Task: estimate the ML-r2SCAN result for amorphous LaAlOxNy (La:Al = 84:16, O:N = 24:76) (remark: a learned potential made the glass).
Answer: total dielectric constant (electronic + ionic) 28.3